LiAlSe2 [P-4m2], Li vacancy, in the growth that favours it most by ML-r2SCAN+rVV10 with HSE06 band edges (remark: further charges may be stable) → formation energy ΔE_f with the Fermi level at the center of the bandgap 0.28 eV
Mg₈SbP₇ [F4̄3m], Sbᵢ, under the most favorable growth conditions for the defect by ML-r2SCAN with HSE06 band edges (remark: further charges may be stable) → formation energy ΔE_f with the Fermi level at the center of the bandgap 2.79 eV